This document contains no calculations or measurements, only machine-learned estimates of what each named method would give. Some random noise has been added.

The ML-r²SCAN+rVV10 result for the relaxed adhesion energy (work per area to split the interface, minimized over which surface keeps the impurity) of In(101) bonded to Mo-terminated SrMoO₃(001) with 11.5 atoms of carbon per square nanometre in between (remark: this method has passed no lab check, and failed one on pairs that react) is 0.7 J/m².
The entry for the fluorine interstitial at the junction of TiB₂ and Si(111) (remark: an idealized interface) records the ML-DFT-r2SCAN segregation energy per atom (most stable interface position minus a position inside the semiconductor) as about -1.22 eV.
At the ML-DFT-r2SCAN level, the segregation energy (energy change on moving the dopant from inside the semiconductor to its most stable interface site) for substitutional gallium at the boundary between Si(100) and a film of Hf (remark: an idealized interface) is about -1.0 eV.
The table lists the ML-DFT-r2SCAN segregation energy per atom (most stable interface position minus a position inside the semiconductor) for Pd₃Pb on SiGe(100) with an extra gold atom between lattice sites at the interface (remark: an idealized interface) as -2.9 eV.
The value we adopt for the ML-DFT-HSE06 binding energy (positive if they attract) (between neutral defects) of a nearest-neighbor Al(i)–Sb(P) pair in ZB indium phosphide is 0.21 eV.
At the ML-DFT-r2SCAN level, the interfacial work of separation (both surfaces relaxed, impurity retained by the one that binds it more strongly) for Li(110) on Mo₂C(111) with 6.1e14 hydrogen atoms per square centimetre trapped beneath the film (remark: not checked against measurements) is 2.47 J/m².
The ML-DFT-r2SCAN value of the segregation energy for tellurium occupying one Si site in the interfacial region of YRh₂/Si(100) (remark: an idealized interface) is -2.01 eV.
Turning to an interface holding chlorine at 1/2 monolayer coverage between Ir(111) and MoB₂(01-12) (remark: not checked against measurements), the ML-DFT-r2SCAN interfacial work of separation (both surfaces relaxed, impurity retained by the one that binds it more strongly) amounts to 0.3 J/m².
For a system consisting of the carbon-sulfur pair (C_{i}–S_{P}) in zinc-blende indium phosphide, the ML-DFT-HSE06 binding energy (positive if they attract) (between neutral defects) is 0.8 eV.
For the Fe_Si–Hf_i complex in diamond cubic Si (Fd-3m, No. 227), the binding energy (positive if they attract) (between neutral defects) at the ML-DFT-HSE06 level of theory is 2.45 eV.
The binding energy of the complex (energy cost of separating the pair) for neutral pair from neutral constituents obtained with ML-DFT-HSE06 for the S_{Ge}–F_{i} center in zinc-blende SiGe (ordered alloy structure) is 2.5 eV.
